Surrogate-model predictions

formula & method & remark & work of separation [J/m2] \\
\hline
Im-3m W(110) on P41212 MgAs4(101) & ML-r²SCAN+rVV10 & this method failed a lab check: work of separation & 2.5 \\
body-centered cubic Mo(100) deposited on orthorhombic Ca2Si(100) & ML-r²SCAN+rVV10 & this method failed a lab check: work of separation & 2.5 \\
cubic TmAu(111) deposited on hexagonal Li3As(10-10) & ML-r²SCAN+rVV10 & this method failed a lab check: work of separation & 1.3 \\
I-4 Zr3Te(110) on P63/mmc Ti(10-11) & ML-r²SCAN+rVV10 & - & 3.8 \\